monoclinic SnCa3Si2Te9 (space group P2_1/c, No. 14) was studied in ML-DFT (r2SCAN) (remark: without LO-TO splitting), where its maximum zone-center phonon frequency (no LO-TO splitting) equals 377 cm-1. Within ML-r2SCAN+rVV10, rhombohedral ordered Bi2Te1.5Se1.5 (space group R3m, No. 160) (remark: without LO-TO splitting) is found to have a maximum zone-center phonon frequency (no LO-TO splitting) of 168 cm-1.